Estimates, from a fitted model

Table. ML-estimated band gap energy [eV].
BaTl₂CuSe₅Bi = 0.80
Sm3Au5O12 = 2.1
InAs₀.₀₇N₀.₉₃ = 0.76
AlNaS₂ (No. 33) = 4.5
BSbO₄ = 4.1
Bi(CuSe)₃ = 0.8
ZnSbGaTeS₃ = 1.9
Ag₃SBr₀.₉₁I₀.₀₉ = 1.1
Ba₀.₂Ca₁.₈TaN₃ = 2.6
Nd0.85Sm0.15CoB5O10 = 3.8
Er3Co5O12 = 1.6
AgYO₂ = 3.7
Ag₂SO₂ (No. 96) = 2.4
Na₄Te₂PdSe₂ = 1.1
Ge₀.₅N₀.₅ = 2.2
CsAg2Sb0.25As0.75Te4 = 0.9